Please note that all values here are machine-learned estimates of the indicated method's results, not actual calculations or measurements. Some random noise has been added.

Our estimated HSE06 hybrid DFT estimate of the binding energy of the complex (positive if bound) for neutral pair from neutral constituents for Pd_i–Sc_Ge in zincblende SiGe (F-43m, an ordered alloy) is 2.54 eV.
Method: estimated r2SCAN meta-GGA; property: dopant segregation energy; structure: the Sn/Si(100) heterointerface hosting carbon on a host lattice site (remark: an idealized interface); value: -0.6 eV.
Result for phosphorus at a site normally held by Ge at the interface of Ge(100) with an overlayer of Er<sub>5</sub>Si<sub>3</sub> (remark: an idealized interface), estimated r2SCAN meta-GGA level, interfacial segregation energy: about -1.9 eV.
The estimated r2SCAN meta-GGA data give the dopant segregation energy for interstitial oxygen at an interface site in the PtGe<sub>2</sub>/Si(110) stack (remark: an idealized interface) as -0.59 eV.
For the Si_{Sb}–Ag_{i} pair in gallium(III) antimonide-I, we find the estimated HSE06 hybrid DFT pairing energy (positive = bound) for neutral defects to be 0.7 eV.
Estimated HSE06 hybrid DFT predicts the Eb (neutral defects, > 0 is attractive) for substitutional Ca on the Si site paired with substitutional Pd on the Ge site (Ca_Si–Pd_Ge) in zinc-blende SiGe (F-43m, ordered alloy) to be about 1.8 eV.
The interfacial work of separation (both surfaces relaxed, impurity retained by the one that binds it more strongly) for the Ga(010)-on-4H-type SiC(11-20) interface carrying 7.5e14 magnesium atoms per square centimetre (remark: this method failed its lab check), according to estimated r²SCAN+rVV10, is 1.8 J/m2.
For the Eb (neutral defects, energy cost of separating the pair) of Sb on O's site next to interstitial Mo in ZrSiO4 (I41/amd), estimated HSE06 hybrid DFT yields 4.0 eV.
For the complex formed by Al at an interstitial site and Ga on the Ge site in zinc-blende Si0.5Ge0.5 (No. 216, chemically ordered alloy), estimated HSE06 hybrid DFT gives the binding energy Eb (neutral pair from neutral constituents, positive = bound) as 1.7 eV.
Q: What is the estimated HSE06 hybrid DFT association energy (isolated defects minus complex) for neutral defects for the (Re_{Ti}–N_{i}) defect complex in rutile titanium(IV) oxide? A: about 1.7 eV.
Estimated HSE06 hybrid DFT pair binding energy (neutral pair from neutral constituents, positive = bound) for Na in an interstitial position complexed with a substitutional Sn impurity in elemental silicon (Si): 0.1 eV.
Method: estimated HSE06 hybrid DFT; property: attachment energy (one extra neutral interstitial joining a neutral cluster, positive if bound); structure: interstitial niobium held at a vacant site bordered by one S in substitutional positions in diamond cubic Si (Fd-3m); value: 2.9 eV.
We report the estimated r2SCAN meta-GGA relaxed separation work for Ir(111) in contact with Ni<sub>2</sub>B(101) across an interface containing 8.4 fluorine atoms per square nanometre (remark: not checked against measurements) as 0.8 J/m2.
Estimated r²SCAN+rVV10 puts the work of adhesion (energy per area to part the interface into relaxed surfaces, leaving the impurity where the energy is lower) for the Rh(111)/baddeleyite-type ZrO<sub>2</sub>(-111) junction incorporating chlorine at a coverage of 2/3 ML (remark: this method failed a lab check: a work of adhesion's change between two substrates) at about 0.5 J/m2.
